Machine-learning estimates, not calculations

At the ML-r2SCAN+rVV10 level, the I-42d ZnSnP2(100)/I4_1/a BaWO4(001) interface shows a W_sep of 0.4 J m-2.
According to ML-r2SCAN+rVV10, the I4/mmm MoSi2(110)/I4_122 CdAs2(100) interface (remark: this method failed a lab check: work of separation) has a W_sep of 1.5 J m-2.
At the ML-r2SCAN+rVV10 level, the P4/nmm SmSF(001)/P4/nmm LaOF(001) interface shows a W_sep of 1.6 J m-2.
According to ML-r2SCAN+rVV10, the P4/nmm BaHCl(001)/Pm-3m BaZrO3(100) interface has a W_sep of 0.8 J m-2.
According to ML-r2SCAN+rVV10, P63/mmc ZrNi3(10-10) on P4/mmm TiAlN2(001) [rock salt (100)] has a W_sep of 3.4 J m-2.
According to ML-r2SCAN+rVV10, the Fm-3m Rh(100)/I-42m Ag2ZnSnS4(001) interface (remark: this method failed a lab check: work of separation) has a W_sep of 2.1 J m-2.
According to ML-r2SCAN+rVV10, the Fm-3m LiF(100)/Cc Cu2SnS3(010) interface has a W_sep of 0.3 J m-2.
At the ML-r2SCAN+rVV10 level, I4/mmm MoSi2(001) on P21/c La2SiO5(010) (remark: this method failed a lab check: work of separation) shows a W_sep of 1.4 J m-2.
At the ML-r2SCAN+rVV10 level, the F-43m ScPtSb(110)/Fm-3m MgO(100) interface shows a W_sep of 0.7 J m-2.
At the ML-r2SCAN+rVV10 level, the P-3m1 SiTe2(0001)/P-3m1 Sc2C(10-10) interface shows a W_sep of 2.6 J m-2.
At the ML-r2SCAN+rVV10 level, the Cmcm YSi(010)/Fddd Ag2SO4(111) interface (remark: this method failed a lab check: work of separation) shows a W_sep of 2.4 J m-2.
At the ML-r2SCAN+rVV10 level, the Pnnm RuAs2(010)/F-43m TmNiSb(110) interface shows a W_sep of 1.9 J m-2.